A fitted model's guesses for possibly hypothetical materials

When Cs3KAg2H6 (P-3m1) is calculated with ML-r²SCAN, the formation energy is -0.2 eV per atom.
We ran ML-r²SCAN on a (100) slab of orthorhombic Y2Sc4BiSe5 (Cmmm, no. 65) and found that its work function is 3.0 eV.
We ran ML-r²SCAN on a (210) slab of orthorhombic FeAlSi (Pnma, no. 62) and found that its surface energy is 1.5 J/m².
We ran ML-r2SCAN+rVV10 with HSE06 band edges on ZrSi2(010) [Cmcm] deposited on K2HgO2(001) [I4/mmm] (remark: this method failed a lab check) and found that its electron barrier is 0.9 eV.
When Immm K2PtS2(011) on P63/mmc MoTe2(0001), fit 2 is calculated with ML-r2SCAN+rVV10 with HSE06 band edges, the valence offset (film less substrate) is 0.4 eV.
We ran ML-r2SCAN+D3 on amorphous Se0.65Si0.3Sb0.05 (remark: a learned potential made the glass) and found that its formation energy is -0.4 eV/atom.
We ran an ML model of a dielectric-dependent hybrid with spin–orbit coupling on KNbO3/BaZr0.5Ge0.5O3 on PbSn0.5Ti0.5O3(001) (remark: this method failed a lab check) and found that its electron barrier from the first layer into the second is 3.1 eV.
When L12 Ni3Si is calculated with ML-PBEsol with spin–orbit coupling, the phonon-limited resistivity at 300 K is 42 μΩ cm.